monoclinic AuMnV2O7 [No. 5], at 300 K
functional: ML-r2SCAN+U
frequency at 90% cumulative lattice thermal conductivity: 388 cm⁻¹